Values estimated by a neural network for possibly hypothetical materials (not first-principles results).

ML-r²SCAN+rVV10 with HSE06 band edges predicts that the 1L-BiOBr/PtTe interface (remark: this method failed a lab check) has a Schottky barrier height for electrons of -0.04 eV.